Estimated by a model fitted to DFT

rhodium silicide (110) [P213]/HgCdTe2 (100) [P-4m2] [zincblende (110)] junction by ML-predicted r²SCAN+rVV10 (remark: this method failed a lab check: work of separation) => work of interfacial separation 1.1 J/m²
Pt3Si (10-1) [C2/m]/magnesium silicide (110) [Fm-3m] junction by ML-predicted r²SCAN+rVV10 (remark: this method failed a lab check: work of separation) => work of interfacial separation 2.9 J/m²
zirconium triselenide (001) [P21/m]/BaSiN2 (010) [Cmce] junction by ML-predicted r²SCAN+rVV10 => work of interfacial separation 0.6 J/m²
indium germanate (110) [C2/m]/magnesium fluoride (100) [P42/mnm] junction by ML-predicted r²SCAN+rVV10 => work of interfacial separation 0.8 J/m²
palladium (110) [Fm-3m]/TaRu (101) [P4/mmm] junction by ML-predicted r²SCAN+rVV10 => work of interfacial separation 4.7 J/m²
P4/mmm SrNb4O6(001) on I4/mcm Ta2B(211) by ML-predicted r²SCAN+rVV10 => work of interfacial separation 2.1 J/m²
Nb3S4 (10-10) [P63/m]/barium titanate (110) [P4mm] junction by ML-predicted r²SCAN+rVV10 (remark: this method failed a lab check: work of separation) => work of interfacial separation 1.4 J/m²
Pm-3m ZrRu(111) on Pm-3m MgAu(100) by ML-predicted r²SCAN+rVV10 => work of interfacial separation 3.1 J/m²